A fitted model's guesses for materials that may not exist

Ra3VSb3Se7S4 (space group P1)
functional: ML-r²SCAN+rVV10
predicted band gap with spin-orbit coupling: 0.73 eV